Surrogate-model predictions

With ML-r²SCAN+rVV10, we obtain for Fm-3m ScAs(100) on P63/mmc Na3Sb(0001) (remark: this method failed a lab check: work of separation) a W_sep of 0.43 J m-2. With ML-r²SCAN+rVV10, we obtain for the TbMg(100) [Pm3̄m]/ZrSe₃(001) [P2₁/m] interface (remark: this method failed a lab check: work of separation) a W_sep of 2.87 J m-2. With ML-r²SCAN+rVV10, we obtain for the VB(010) [Cmcm]/CaTiO₃(100) [Pnma] interface (remark: this method failed a lab check: work of separation) a W_sep of 2.78 J m-2. With ML-r²SCAN+rVV10, we obtain for the CuInSe₂(110) [I4̄2d]/LaInO₃(100) [Pnma] interface a W_sep of 1.06 J m-2. With ML-r²SCAN+rVV10, we obtain for the Ti₂AlC(0001) [P6₃/mmc]/Ba₂HfS₄(001) [I4/mmm] interface (remark: this method failed a lab check: work of separation) a W_sep of 1.76 J m-2. Calculations on the CuAlSe₂(110) [I4̄2d]/SrZn₂P₂(101̄1) [P3̄m1] interface with ML-r²SCAN+rVV10 yield a W_sep of 0.54 J m-2. With ML-r²SCAN+rVV10, we obtain for I4/mmm NbPd3(101) on Cmce Ga(111) a W_sep of 3.45 J m-2. With ML-r²SCAN+rVV10, we obtain for the CuRhO₂(101̄1) [R3̄m]/TiCoSb(100) [F4̄3m] interface a W_sep of 2.7 J m-2. With ML-r²SCAN+rVV10, we obtain for the Bi₃Se₄(0001) [R3̄m]/CrO₂(100) [P4₂/mnm] interface a W_sep of 0.56 J m-2. With ML-r²SCAN+rVV10, we obtain for Pm-3m LuMg(110) on Fm-3m CoSi2(111) a W_sep of 3.18 J m-2. With ML-r²SCAN+rVV10, we obtain for the Co₂MnGa(100) [Fm3̄m]/ErAs(100) [Fm3̄m] interface a W_sep of 2.99 J m-2. With ML-r²SCAN+rVV10, we obtain for Imma BaPbO3(100) on P41212 SiO2(100) a W_sep of 2.82 J m-2.